Surrogate-model predictions

Task: estimate the estimated r2SCAN result for P migration by the vacancy mechanism in Co (P63/mmc) (hcp, on Co's site, paired with a vacancy of Co).
Answer: migration energy 0.82 eV